According to ML-HSE, a (001)-oriented BiF7Sn2 surface (Pnma) (from the bulk band edges) has an electron affinity (EA) of 2.18 eV.

At the ML-r²SCAN level, a (210)-oriented β-lithium ammonium sulfate surface (Pna21) (from the bulk band edges) shows an electron affinity (EA) of 0.78 eV.

According to ML-r²SCAN, a (010)-oriented Hf3Se8Ti surface (P-1) (from the bulk band edges) has an electron affinity (EA) of 5.29 eV.

At the ML-r²SCAN+rVV10 level, the (010) surface of Cu3F8 (P21/c) (from the bulk band edges) shows an electron affinity (EA) of 8.07 eV.